| Compound | Theory | Interface energy [J/m²] |
|---|---|---|
| 3C-SiC(001) covered by VSn2 | ML-r2SCAN meta-GGA | 2.0 |
| Pd3B on InGaAs2(110) | ML-r2SCAN meta-GGA | 0.3 |
| Au2Bi on GaN(0001) | ML-r2SCAN meta-GGA | 1.1 |
| diamond(001) covered by Gd3Si5 | ML-r2SCAN meta-GGA | 3.8 |
| AlGaN2(0001) covered by ScSe | ML-r2SCAN meta-GGA | -0.3 |
| Ge(001) covered by YZn12 | ML-r2SCAN meta-GGA | 0.8 |
| SiGe(001) covered by TiZn3 | ML-r2SCAN meta-GGA | 0.6 |
| ScP on CdTe(001) | ML-r2SCAN meta-GGA | 0.5 |
| O-terminated diamond(111) covered by PtGa2 | ML-r2SCAN meta-GGA | -3.3 |
| BeTe(001) covered by ZrCr2 | ML-r2SCAN meta-GGA | 0.4 |
| BeTe(001) covered by YIn3 | ML-r2SCAN meta-GGA | -0.1 |
| Si(001) covered by V3Pd, with Te segregation | ML-r2SCAN meta-GGA | 0.5 |
| Ba on β-Ga2O3(001) | ML-r2SCAN meta-GGA | -3.7 |
| BAs(001) covered by ScSn2 | ML-r2SCAN meta-GGA | 0.2 |
| 3C-SiC(110) covered by VRh3 | ML-r2SCAN meta-GGA | 1.7 |
| ZrGa on AlGaAs2(110) | ML-r2SCAN meta-GGA | 0.4 |
| CdS(000-1) covered by ErSi | ML-r2SCAN meta-GGA | -1.6 |
| NiB on In2AsP(110) | ML-r2SCAN meta-GGA | 0.9 |
| Si(110) covered by PdGa, with Zn segregation | ML-r2SCAN meta-GGA | 0.8 |
| CdZnTe2(001) covered by Ni3B | ML-r2SCAN meta-GGA | 1.3 |
| ZnS(110) covered by Nb | ML-r2SCAN meta-GGA | 0.0 |
| CdTe(110) covered by BaSi | ML-r2SCAN meta-GGA | -1.3 |
| Si(111) covered by Ni2In3, with Te segregation | ML-r2SCAN meta-GGA | 0.7 |
| Ga2AsSb(110) covered by TiB2 | ML-r2SCAN meta-GGA | 2.1 |